# Values estimated by a neural network for materials that may not exist

When V2ReRu (Fm-3m) is calculated with ML-r²SCAN, the atomization energy per atom is 6.21 eV/atom.